Surrogate-model predictions

estimated HSE06 gives substitutional vanadium on the silicon site paired with substitutional vanadium on the silicon site in 4H-carborundum a binding energy (vanadium$_{\mathrm{Si}}^{•}$ + vanadium$_{\mathrm{Si}}^{•}$ → (vanadium$_{\mathrm{Si}}$–vanadium$_{\mathrm{Si}}$)$^{••}$, energy released on pairing) of -0.3 eV.
surrogate HSE06 predicts that the Ca_Ga-C_i complex in wurtzite GaN has a binding energy (positive if they attract) (Ca_Ga(-1) + C_i(+1) → Ca_Ga–C_i(0)) of 1.02 eV.
ML-predicted HSE06 gives the nearest-neighbour pair of P at a site normally held by Hf and interstitial Ni in monoclinic HfO2 a binding energy for P_Hf(+1) + Ni_i(+1) → P_Hf–Ni_i(+2) of 0.75 eV.
ML-estimated HSE06 gives the 1NN complex of Fe substituting for Zr with the Li interstitial in monoclinic ZrO2 [P21/c] a binding energy for E_F pinned at the host's own trapped hole's level of 0.06 eV.